Predictions of a model fitted to DFT for possibly hypothetical materials (not first-principles results)

When Li3NbCu3SiPd7 [Cm] is calculated with ML-r2SCAN, the bulk-to-shear modulus ratio is 3.01.

When La2Rh4ZnTe3 [I4/mmm] is calculated with ML-r2SCAN, the bulk-to-shear modulus ratio is 3.40.

We ran ML-r2SCAN on monoclinic uranyl molybdate (UMoO6) [P21/c, No. 14] and found that its bulk-to-shear modulus ratio is 1.123.

We ran ML-r2SCAN on orthorhombic LaMnSbTi2 [Pmmn, No. 59] and found that its bulk-to-shear modulus ratio is 1.78.

We ran ML-r2SCAN on Mg3Co5 [Cmmm] and found that its bulk-to-shear modulus ratio is 1.92.

When orthorhombic HfGa6AgGePt6 [Cmcm, No. 63] is calculated with ML-r2SCAN, the bulk-to-shear modulus ratio is 3.39.

When orthorhombic BaZn5Ca2 [Amm2, No. 38] is calculated with ML-r2SCAN, the bulk-to-shear modulus ratio is 2.44.

When tetragonal ordered Zr0.375Ti2.625MoC4 [I4/mmm, No. 139] is calculated with ML-r2SCAN, the bulk-to-shear modulus ratio is 1.43.